Calculated results with some random noise added

* diamond cubic Si [Fd-3m], Ga on Si's site next to P on Si's site: approximate hybrid DFT (HSE06) association energy (energy cost of separating the pair) for Ga_{Si}′ + P_{Si}^{•} -> (Ga_{Si}-P_{Si})^{×} 0.84 eV